Estimated by a model fitted to DFT

When I-42d ZnSnP2(101) on Fm-3m AgBr(110) is calculated with surrogate r2SCAN+rVV10, the work of separation is 0.83 J m-2.

We ran surrogate r2SCAN+rVV10 on P63/mmc La(0001) on Pm-3m PrHg(110) and found that its work of separation is 1.76 J m-2.

We ran surrogate r2SCAN+rVV10 on the hexagonal YCu$_{5}$(10$\bar{1}$0)/rhombohedral AgScO$_{2}$(01$\bar{1}$2) interface (remark: this method failed a lab check: work of separation) and found that its work of separation is 2.22 J m-2.

We ran surrogate r2SCAN+rVV10 on the scheelite-type HfGeO$_{4}$(001)/rock-salt CdO(100) interface and found that its work of separation is 0.86 J m-2.

We ran surrogate r2SCAN+rVV10 on the WC-type ZrTe(10$\bar{1}$1)/orthorhombic Ir$_{2}$Si(010) interface and found that its work of separation is 3.29 J m-2.

When Pm-3m LuMg(111) on Im-3m Nb(100) is calculated with surrogate r2SCAN+rVV10, the work of separation is 2.89 J m-2.

When P63/mmc Ti2AlN(10-10) on Im-3m Fe(100) is calculated with surrogate r2SCAN+rVV10, the work of separation is 2.87 J m-2.

We ran surrogate r2SCAN+rVV10 on I4/mmm SrGa4(112) on I-42m Cu2CdSnTe4(001) (remark: this method failed a lab check: work of separation) and found that its work of separation is 0.94 J m-2.

When the bcc Li(100)/orthorhombic SrRuO$_{3}$(010) interface is calculated with surrogate r2SCAN+rVV10, the work of separation is 3.32 J m-2.

We ran surrogate r2SCAN+rVV10 on the orthorhombic Ag$_{3}$PS$_{4}$(100)/orthorhombic CaBr$_{2}$(100) interface and found that its work of separation is 0.46 J m-2.

We ran surrogate r2SCAN+rVV10 on Pm-3m SrMg(111) on Pm-3m FeRh(100) and found that its work of separation is 2.98 J m-2.

We ran surrogate r2SCAN+rVV10 on the cubic Ti$_{2}$C(110)/hexagonal NiAs(10$\bar{1}$0) interface and found that its work of separation is 3.85 J m-2.

When the L12 VIr$_{3}$(100)/scheelite-type CaZnF$_{4}$(001) interface is calculated with surrogate r2SCAN+rVV10 (remark: this method failed a lab check: work of separation), the work of separation is 1.79 J m-2.

We ran surrogate r2SCAN+rVV10 on CoAl(110) on MgTiO3(10−14) (ilmenite structure) (remark: this method failed a lab check: a work of adhesion's change between two substrates) and found that its work of separation is 1.3 J m-2.

When the bcc Cs(100)/δ-NbN(100) interface is calculated with surrogate r2SCAN+rVV10, the work of separation is 0.56 J m-2.

We ran surrogate r2SCAN+rVV10 on Im-3m K(111) on P63/mmc Cr2AlC(0001) and found that its work of separation is 1.11 J m-2.

We ran surrogate r2SCAN+rVV10 on the hexagonal Pd$_{2}$Si(0001)/tetragonal Zr$_{3}$Te(101) interface and found that its work of separation is 3.14 J m-2.

We ran surrogate r2SCAN+rVV10 on the B2 TiRe(100)/cubic Mg$_{2}$Ge(110) interface (remark: this method failed a lab check: work of separation) and found that its work of separation is 2.74 J m-2.

We ran surrogate r2SCAN+rVV10 on the hexagonal BaAg$_{5}$(0001)/trigonal Co$_{2}$AlSi$_{2}$(01$\bar{1}$1) interface and found that its work of separation is 1.99 J m-2.

We ran surrogate r2SCAN+rVV10 on the CaFe2O4-type SrIn$_{2}$O$_{4}$(101)/hexagonal CdS(11$\bar{2}$0) interface and found that its work of separation is 0.58 J m-2.

When the tetragonal AgInSe$_{2}$(101)/cubic GaN(110) interface is calculated with surrogate r2SCAN+rVV10, the work of separation is 0.85 J m-2.

We ran surrogate r2SCAN+rVV10 on the hexagonal Hf$_{2}$S(10$\bar{1}$2)/fcc Cu(111) interface and found that its work of separation is 3.28 J m-2.

We ran surrogate r2SCAN+rVV10 on Fm-3m ThSe(100) on Fm-3m Ar(110) (remark: this method failed a lab check: work of separation) and found that its work of separation is 0.08 J m-2.

We ran surrogate r2SCAN+rVV10 on the tetragonal SnO$_{2}$(101)/palmierite-type Ba$_{3}$V$_{2}$O$_{8}$(0001) interface and found that its work of separation is 0.77 J m-2.